Output of a DFT surrogate for real and hypothetical materials (not calculations).

When WIr3 on InAlAs2 (110) is calculated with ML-r2SCAN meta-GGA, the γ_int is 1.28 J m⁻².
When Pt3Zn on InGaP2 (110) is calculated with ML-r2SCAN meta-GGA, the γ_int is -0.10 J m⁻².